{"formula": "MgSe(100) (Fm-3m) on AgCu2PS4(010) (Pmn2_1)", "xc": "ML-r2SCAN+rVV10 with HSE06 band edges", "valence band offset ΔEv (positive if lower in AgCu2PS4) [eV]": 0.2}
{"formula": "P63/mmc CuScO2(10-10) on F-43m ZnSe(110), fit 2", "xc": "ML-r2SCAN+rVV10 with HSE06 band edges", "valence band offset ΔEv (positive if lower in ZnSe) [eV]": -0.3}
{"formula": "CuScO2(11-20) (P6_3/mmc) on Ca3VN3(100) (Cmcm)", "xc": "ML-r2SCAN+rVV10 with HSE06 band edges", "valence band offset ΔEv (positive if lower in Ca3VN3) [eV]": -1.4}
{"formula": "P63/mmc WSe2(0001) on Fm-3m SnTe(100), fit 2", "xc": "ML-r2SCAN+rVV10 with HSE06 band edges", "valence band offset ΔEv (positive if lower in SnTe) [eV]": -0.9}
{"formula": "AgYTe2(100) (P-42_1m) on AlGaN2(100) (Pmc2_1) [wurtzite (11-20)]", "xc": "ML-r2SCAN+rVV10 with HSE06 band edges", "valence band offset ΔEv (positive if lower in AlGaN2) [eV]": 2.1}
{"formula": "MgB9N(0001) (R-3m) on Li3TaO4(001) (C2/c)", "xc": "ML-r2SCAN+rVV10 with HSE06 band edges", "valence band offset ΔEv (positive if lower in Li3TaO4) [eV]": 3.2}
{"formula": "Fm-3m MgO(100) on R-3m RbDyO2(10-14), fit 2", "xc": "ML-r2SCAN+rVV10 with HSE06 band edges", "remark": "4f levels left out", "valence band offset ΔEv (positive if lower in RbDyO2) [eV]": -0.3}
{"formula": "YF3(101) (Pnma) on RbYS2(0001) (R-3m)", "xc": "ML-r2SCAN+rVV10 with HSE06 band edges", "valence band offset ΔEv (positive if lower in RbYS2) [eV]": -6.9}
{"formula": "AlSb(110) (F-43m) on PbS(100) (Fm-3m), coincidence cell 2", "xc": "ML-r2SCAN+rVV10 with HSE06 band edges", "valence band offset ΔEv (positive if lower in PbS) [eV]": 0.5}
{"formula": "NaI(100) (Fm-3m) on RbPrSe2(10-14) (R-3m)", "xc": "ML-r2SCAN+rVV10 with HSE06 band edges", "remark": "4f levels left out", "valence band offset ΔEv (positive if lower in RbPrSe2) [eV]": -0.9}
{"formula": "Sr2TiO4(001) (I4/mmm) on Ba2ZrO4(110) (I4/mmm), coincidence cell 3", "xc": "ML-r2SCAN+rVV10 with HSE06 band edges", "valence band offset ΔEv (positive if lower in Ba2ZrO4) [eV]": 0.3}
{"formula": "LiI(100) (Fm-3m) on Al2O3(0001) (R-3c)", "xc": "ML-r2SCAN+rVV10 with HSE06 band edges", "valence band offset ΔEv (positive if lower in Al2O3) [eV]": 2.2}